crystal	symmetry	system	functional	remark	result
non-crystalline ZrO2-TiO2-Al2O3-Ga2O3 (molar ratio 58.1:25.6:8.1:8.1)	-	-	ML-r2SCAN with HSE06's shift	a learned potential made the glass; this method failed a lab check	predicted E_Tauc 4.42 eV
C₈H₁₆Ba₂O₁₄	P1̄	-	ML-r2SCAN+rVV10	-	m_h* 8.2 m_e
c-BN(110)/PtSi interface	-	-	ML-r2SCAN	-	interfacial energy 3.52 J/m²
SrGa3Al9O19	P212121	O vacancy	ML-r2SCAN with HSE06 band edges	further charges may be stable	ε(+/0) − E_v 3.62 eV
Sn	I4₁/amd	isolated W solute atom	ML-r2SCAN	-	impurity solution energy relative to its pure element 3.08 eV
RbCuTe	P4/nmm	Te vacancy	ML-HSE06	further charges may be stable	ε(+/0) − E_v 0.52 eV
NaLiSrS₂	P2₁	-	ML-r2SCAN+rVV10	-	formation energy -1.80 eV per atom
Ba₃Mn₄Zn₄As₄Te₅ (1 0 1) surface	P4₂/mmc	-	ML-r2SCAN+rVV10	-	valence band maximum below the vacuum level 4.26 eV
film of Re(0001) on wolframite-structured ZnWO₄(010)	-	-	ML-r2SCAN+rVV10 with HSE06 band edges	-	Schottky barrier Φ_n 0.51 eV
Ga₃AlP₄	I4̄2m	copper interstitial (Cuᵢ)	an ML model of the study of a defect (r2SCAN, against HSE06's band edges)	further charges may be stable	E_f(defect) at E_F = (E_V + E_C)/2 for the most favorable chemical potentials 1.68 eV
Ca3MgTiAl4Ni12	Pmc21	-	ML-r2SCAN	-	ħω_p 2.61 eV
CaSc2Ga2SiO9	C2/m	Ca vacancy, in the growth that favours it most	ML-r2SCAN with HSE06 band edges	further charges may be stable	defect formation energy at mid-gap 1.28 eV
CdInAlS₄	I4̄	-	ML-HSE06	-	predicted E_g 3.16 eV
amorphous Ge32As30Se38	-	-	ML-r2SCAN with HSE06's shift	a learned potential made the glass; this method failed a lab check	predicted E_Tauc 0.98 eV
glassy Ca₀.₅₁Zr₀.₂₅W₀.₂₄	-	-	ML-r2SCAN	a learned potential made the glass	mass density ρ_m 4.61 g/cm^3
VRhB₂	P2₁/c	-	ML-r2SCAN+rVV10	-	ħω_p 2.47 eV
Sr₂Zn(SeH)₆	P2₁/c	-	ML-r2SCAN+rVV10	-	incompressibility 24.5 GPa
cubic ScNiBi(110) grown on cubic CdTe(110)	-	-	ML-r2SCAN+rVV10 with HSE06 band edges	-	valence band step from CdTe to ScNiBi 1.57 eV
1L GeS contacted by Cu(110)	-	-	ML-r2SCAN+rVV10	-	unrelaxed W_sep 1.72 J/m²
glassy Fe₀.₅₉Co₀.₁₂B₀.₂₉	-	-	ML-r2SCAN	a learned potential made the glass	mass density ρ_m 7.33 g/cm^3
ScNb₃Sn₂C₂	P3m1	-	ML-r2SCAN	-	bulk resistivity at room temperature 22.4 μΩ cm
RaGa₂SiSe₆ (0 0 1) surface	P1	from the bulk band edges	ML-r2SCAN+rVV10	-	valence band maximum below the vacuum level 5.56 eV
Ba₈CuCoFe₆O₂₄	Pm3̄m	-	ML-r2SCAN	-	predicted E_g 0.00 eV
TlTaS₃	Pnma	oxygen substituting for sulfur (O_S)	ML-r2SCAN with HSE06 band edges	further charges may be stable	ε(0/−) − E_v 1.41 eV
C₈H₁₂MnN₆Te₄	P1̄	-	ML-r2SCAN+rVV10	-	electron effective mass m* 3.0 m_e
Ba₂Mg₆RhZn	Fm3̄m	-	ML-r2SCAN	-	incompressibility 36.9 GPa
β-(Al₀.₇₅Ga₀.₂₅)₂O₃/β-(Al₀.₆₂₅Ga₀.₃₇₅)₂O₃ heterojunction on a (010) β-Ga₂O₃ substrate	-	-	an ML model of a dielectric-dependent hybrid+SOC	this method failed a lab check	conduction band step from β-Al₁.₅Ga₀.₅O₃ to β-Al₁.₂₅Ga₀.₇₅O₃ -0.17 eV
HfSi	Pnma	Hf and Si on each other's sites, charge: 0	ML-r2SCAN	-	antisite pair formation energy (nearby sites) 5.84 eV
Sc6CrO12	R-3	-	ML-HSE06	-	electronic part of the relative permittivity (ε_el) 5.84
NaSO₃	Pm3̄m	-	ML-r2SCAN+U	-	formation energy -1.50 eV per atom
MgIn₂SiN₄	P2₁/c	-	ML-r2SCAN and HSE06	-	electronic part of the relative permittivity (ε_el) 5.10
Cd₂GeO₃F₂	P4/nmm	vacancy on the oxygen sublattice (V_O)	ML-DD-RSH-CAM	further charges may be stable	ε(+/0) − E_v 3.98 eV